Q: What does ML-r²SCAN+rVV10 give for a neutral S vacancy in AgGaTeS in Cc (S-rich)?
A: The defect formation enthalpy ΔHf is 2.42 eV.

Task: estimate the ML-r2SCAN result for MgSr3O4 in Cmmm.
Answer: average linear thermal expansion coefficient at room temperature 15.5 10⁻⁶/K

Task: estimate the ML-r²SCAN and r²SCAN+rVV10 result for B6Ba5C4Mn5O25 in P2_1/c, no. 14.
Answer: total (electronic + ionic) dielectric constant 9.8

Q: What does ML-r2SCAN give for ScAlFe12SiGe in Fm-3m?
A: The intraband plasma energy at the r2SCAN level is 3.48 eV.

Task: estimate the ML-r2SCAN result for Au4BiGa3Mg2 in P-4m2, no. 115.
Answer: formation energy -0.26 eV atom⁻¹

Q: What does ML-HSE06 give for CuK2LiTe4U in Pnnm, no. 58?
A: The high-frequency dielectric constant is 6.30.

Q: What does an ML model of a dielectric-dependent hybrid + spin-orbit coupling give for KTa0.25Nb0.75O3/SrGeO3, coherently strained to (001)-oriented Ca0.5Pb0.5HfO3 (remark: this method failed a lab check)?
A: The ΔEv (KTa0.25Nb0.75O3 relative to SrGeO3) is -0.14 eV.

Q: What does ML-HSE06 give for a N dopant on a Se site (NSe) in SrSe (strontium selenide) in Fm-3m, no. 225 (remark: further charges may be stable)?
A: The ε(0/-) − Ev is 1.48 eV.